Output of a DFT surrogate for materials that may not exist:

With ML-r2SCAN meta-GGA, we obtain for MoRh3/diamond (100) a specific interfacial energy of 4.10 J/m2. Calculations on a (001)-oriented surface of F2 Rh3 in Cmce with ML-r2SCAN meta-GGA yield a WF of 5.60 eV. Calculations on the (211) surface of Ra2NiNpO6 in Fm-3m with ML-RPBE yield a RPBE ΔE_ads(*H) of -0.61 eV. Calculations on NiPtF6 in R-3 with ML-r2SCAN meta-GGA yield an ε_s of 4.89. With ML-r2SCAN meta-GGA, we obtain for a neutral missing Co atom in Hf-Co compound Hf2Co7 in Fmmm (cobalt-rich environment) a formation energy of 1.48 eV. With ML-r2SCAN+U, we obtain for Mg2PdO4 in Pna21 an electron band mass of 1.96 m_e. Calculations on a-Sc0.45Si0.35Al0.17Y0.03O1.675 with ML-HSE06 hybrid DFT (remark: a learned potential made the glass) yield a predicted band gap including tail states of 5.50 eV. With ML-r2SCAN with hybrid band edges, we obtain for amorphous Al2Ti2O7/SiGe3 (remark: a learned potential made the glass; this method failed a lab check) an E_c(Al2Ti2O7) - E_c(SiGe3) of 1.18 eV. Calculations on Pu2ScFeNiO11 in Pmm2 with ML-r2SCAN meta-GGA yield an electron band mass of 6.7 m_e. With ML-r2SCAN meta-GGA, we obtain for the Ca-Zr-Ti-Ni compound Ca2Zr5Ti5Ni2 in Cmcm a B_0 of 70 GPa. With ML-r2SCAN+rVV10, we obtain for a NiAl (110) coating on LiGaO2 (010) (remark: this method failed a lab check) a W_sep of 1.43 J/m2. Calculations on ScZr2InCu2Sn3 in P31m with ML-r2SCAN meta-GGA yield a B_0 of 98 GPa. Calculations on Fm-3m RbF(100) on P21/c La2Si2O7(011) with ML-r2SCAN+rVV10 with HSE06 band edges yield an E_v(RbF) - E_v(La2Si2O7) of -2.14 eV. With ML-r2SCAN meta-GGA, we obtain for the (001) surface of Y4GaSnO in Cmcm a WF of 3.05 eV. With ML-DFT (PBEsol), we obtain for TiNb4P3 in I4/mmm a B_0 of 201 GPa. With ML-r2SCAN meta-GGA, we obtain for amorphous SiO2/HfO2 with an oxide layer of 50% B and 50% Lu, at 10.9×10¹⁴ cations/cm² (remark: a learned potential made the glass; this method failed a lab check; the HfO2 is largely crystalline) a ΔV_T of -0.186 V. With ML-r2SCAN+rVV10 with HSE06 band edges, we obtain for a Si-on-Sb substitution in barium antimonide Ba5Sb4 in Cmce (remark: further charges may be stable) an ε(0/-1) − E_v of 0.18 eV. With ML-r2SCAN meta-GGA, we obtain for the sodium aluminum selenide NaAlSe2 in I-42d an orientation-averaged linear expansion coefficient α(300 K) of 13.7 ×10⁻⁶ K⁻¹. With ML-r2SCAN with HSE06's shift, we obtain for a-Al0.62Ta0.38O1.88 (remark: a learned potential made the glass; this method failed a lab check) a predicted Tauc gap energy E_T of 4.95 eV. Calculations on Hf0.45Co0.38B0.17 metallic glass with ML-r2SCAN meta-GGA (remark: a learned potential made the glass; the modulus is about 15% above a fully relaxed glass's) yield a modulus of elasticity of 131 GPa. Calculations on Ge1 Mg2 N4 Ru1 in Pbcn with ML-HSE06 hybrid DFT yield an ε_inf of 6.67. Calculations on a (311)-oriented surface of copper zirconium sulfide CuZr2S4 in Fd-3m with ML-RPBE yield a RPBE adsorption energy of OH of -0.98 eV. With ML-r2SCAN+rVV10, we obtain for Sb15H12Br2O3 in P-1 an electron band mass of 0.82 m_e. With ML-r2SCAN with HSE06's shift, we obtain for a-SiYOxNy (Si:Y = 72:28, O:N = 58:42) (remark: a learned potential made the glass; this method failed a lab check) a predicted Tauc gap energy E_T of 4.77 eV. Calculations on NbS/ZnO (10-10) with ML-r2SCAN with HSE06 band edges (remark: this method failed a lab check) yield an electron barrier height of 0.04 eV. With ML-r2SCAN with hybrid band edges, we obtain for amorphous Si0.8Al0.2O1.63N0.18 on Ge (remark: a learned potential made the glass; this method failed a lab check) an E_c(Si0.8Al0.2O1.63N0.18) - E_c(Ge) of 4.15 eV. Calculations on a-Si0.17Te0.28Se0.55 with ML-r2SCAN+D3 (remark: a learned potential made the glass) yield a predicted electronic gap not counting tail states of 1.44 eV. Calculations on the sodium gold selenide NaAuSe2 in P2_1/c with ML-r2SCAN meta-GGA yield a ΔH_f of -0.57 eV per atom. Calculations on a Fe (110) coating on tetragonal zirconia-structured HfO2 (101) with ML-r2SCAN+rVV10 with HSE06 band edges yield an electron barrier height of 2.25 eV. With ML-r2SCAN+rVV10, we obtain for a film of trigonal SiO2 (10-11) on NdAlO3 (11-20) (remark: this method failed a lab check) a W_sep of 2.94 J/m2. With ML-r2SCAN meta-GGA, we obtain for a (100)-oriented surface of magnesium tantalum germanide Mg2Ta3Ge4 in P2_1/c a surface formation energy of 1.17 J/m2. Calculations on the titanium vanadium palladium oxide Ti2VPdO8 in R3 with ML-r2SCAN+U and HSE06 yield an ε_s of 48.0.